Rough figures, taken from calculations and perturbed at random

{"compound": "beta-Ga2O3", "space_group": "C2/m", "system": "nearest-neighbour pair of Mg occupying one Ga site and Cl occupying one O site", "method": "approximate HSE06", "binding energy (positive if they attract) (between neutral defects) [eV]": 3.78}